Surrogate-model predictions

The Feᵢ–S(O) center in monoclinic hafnium oxide (No. 14) was studied in ML-hybrid DFT (HSE06), where its binding energy ((S(O)–Feᵢ)⁴⁺ from S(O)²⁺ + Feᵢ²⁺, energy released on pairing) equals -0.22 eV.
Within ML-estimated hybrid DFT (HSE06), interstitial C next to interstitial Co in 4H-SiC (P63mc) is found to have a binding energy (Fermi energy at the valence band edge, energy released on pairing) of -0.95 eV.
The Cuᵢ–In(Ga) center in gallium nitride was studied in ML-predicted hybrid DFT (HSE06), where its binding energy ((In(Ga)–Cuᵢ)⁻ from In(Ga)⁰ + Cuᵢ⁻, energy released on pairing) equals 0.18 eV.